Machine-learning estimates, not calculations

compound, system, theory, Eb (energy released on pairing) for Ga(Si)[-] + vanadium(Si)[-] -> (Ga(Si)-vanadium(Si))[2-] [eV]
4H-silicon carbide, gallium-for-silicon substitution complexed with a vanadium-for-silicon substitution, estimated HSE06, -0.48